# Output of a DFT surrogate for known or invented materials

## Ga2GeO4F2 (Pnma)
ML-r2SCAN meta-GGA results
G: 78 GPa

## (10-1) C14H11Cl2NO surface (Cc)
an ML model of the study of adsorption in HSE06 (starting from r²SCAN+rVV10's structures) results
HSE06 adsorption energy of C: 4.76 eV

## Ca3Co2Si3 (Cmcm), neutral Si monovacancy, Si-rich
ML-r2SCAN meta-GGA results
E_f: 2.19 eV

## CdZnTeSe (I2_12_12_1)
ML-HSE06 hybrid DFT results
ε∞: 6.75

## monolayer GaTe on Pb(110)
ML-r²SCAN+rVV10 results
energy per unit area to separate the interface into unrelaxed slabs: 0.32 J m⁻²

## NaPr(SeO4)2 (P-1), at 300 K
ML-r2SCAN meta-GGA results
κ_lat without phonon-isotope scattering: 1.20 W/m-K

## interface between crystalline Cu3Ni and HfO2, with 4.5 interfacial O atoms per nm²
ML-r2SCAN meta-GGA results
remark: a learned potential made the glass
work per unit area to separate the interface without relaxation: 2.46 J m⁻²

## Zn5Ga2AgN4 (P-1)
ML-HSE06 hybrid DFT results
predicted band gap Eg: 0.00 eV

## LaMg2GeN (Cmcm)
ML-r2SCAN meta-GGA results
G: 55 GPa

## Mg12MoW3N16 (P1), V_Mo migration, ion charge: 2, path: the easiest
ML-r²SCAN on a learned potential's paths results
diffusion energy barrier: 2.99 eV

## Ba3Al2N4 (P21/c)
ML-r2SCAN meta-GGA results
CBM effective mass: 0.89 m₀

## amorphous Al2O3-doped GeO2 (12.4 mol% Al2O3)
ML-r2SCAN meta-GGA results
remark: a learned potential made the glass
per-atom formation energy: -2.30 eV atom⁻¹

## (10-1) ZrV7Si3O22 surface (P2_1)
ML-r²SCAN+U results
E_vac − E_VBM: 5.97 eV

## (001) SrCaSi2Mo2O12 surface (P-4), from the bulk band edges
ML-r2SCAN meta-GGA results
E_vac − E_VBM: 6.90 eV

## amorphous Ge42Sb40S18
ML-r²SCAN+rVV10 results
remark: a learned potential made the glass
Young's modulus: 43.1 GPa

## Fr2PdO2 (Immm), neutral Fr monovacancy, Fr-rich
ML-r2SCAN meta-GGA results
E_f: 2.04 eV